Estimates, from a fitted model

# ML-estimated polycrystalline shear modulus [GPa]; ML-estimated thermal conductivity κ [W/(m K)]; ML-estimated Debye temperature [K]
Ni19C12 is 77 18.9 458
VCo is 71 37.2 415
BiHoZr is 33.8 10.1 197
VI is 15.2 3.18 169
La2O2(GeN2) is 44.3 3.50 340
Ni0.06W0.94C is 243 38.4 595
Hf9Ru4Ni0.05Mg0.95O0.84 is 63 6.9 260
Tm3ZrFe7Ge7 is 55 4.88 347